Neural-network predictions (not simulated directly).

Task: estimate the ML-r2SCAN+rVV10 result for hexagonal MoSe2(0001) covered by fcc Ag(110) (remark: this method failed a lab check).
Answer: W_sep 0.77 J/m^2